# Machine-learning estimates for real and hypothetical materials (not calculations)

[ML-r2SCAN+rVV10] Rb2Cs2ZnSb2 (R-3m): mean electron effective mass = 0.28 m_e
[ML-r²SCAN] CdH2Te2O8 (P2_1/c): mean electron effective mass = 0.44 m_e
[ML-r²SCAN] SrCaSn2O6 (Pmn2_1): mean electron effective mass = 0.37 m_e
[ML-r2SCAN+U] V2Cd2Fe6P6O31 (P2_1/m): mean electron effective mass = 21.0 m_e
[ML-r²SCAN] Cd2OsO6 (P4_2/mnm): mean electron effective mass = 0.99 m_e
[ML-r²SCAN] BaSbAsO6 (P312): mean electron effective mass = 0.47 m_e
[ML-r²SCAN] Cs4Sr2SeSO12 (Ima2): mean electron effective mass = 0.63 m_e
[ML-r²SCAN] Ag2Te2O7 (C2/m): mean electron effective mass = 0.37 m_e